Surrogate-model predictions

1. Co(0001) on TaN-ended TaN(10−11) (tungsten carbide structure): surrogate r²SCAN+rVV10 (remark: this method has passed no lab check, and failed one on pairs that react) work of separation 3.8 J/m²
2. MoO<sub>2</sub>(001) (P4<sub>2</sub>/mnm)/BaZrO<sub>3</sub>(100) (Pm-3m): surrogate r²SCAN+rVV10 (remark: this method failed a lab check: work of separation) work of separation 1.7 J/m²
3. Co<sub>2</sub>MnSi(111) (Fm-3m)/SiTe<sub>2</sub>(0001) (P-3m1): surrogate r²SCAN+rVV10 work of separation 2.9 J/m²
4. PdTe(10-10) (P6<sub>3</sub>/mmc)/Na<sub>2</sub>Se(110) (Fm-3m): surrogate r²SCAN+rVV10 (remark: this method failed a lab check: work of separation) work of separation 0.4 J/m²
5. Ta<sub>5</sub>B<sub>6</sub>(111) (Cmmm)/SrNiF<sub>6</sub>(11-20) (R-3m): surrogate r²SCAN+rVV10 (remark: this method failed a lab check: work of separation) work of separation 3.4 J/m²
6. R-3c Ni3C(10-14) on C2/m Nb2Se(100): surrogate r²SCAN+rVV10 work of separation 2.9 J/m²
7. Cu<sub>3</sub>Al(100) (Pmmn)/MoSe<sub>2</sub>(0001) (P6<sub>3</sub>/mmc): surrogate r²SCAN+rVV10 (remark: this method failed a lab check: work of separation) work of separation 0.6 J/m²
8. Si(100) (Fd-3m)/HoN(100) (Fm-3m): surrogate r²SCAN+rVV10 work of separation 1.7 J/m²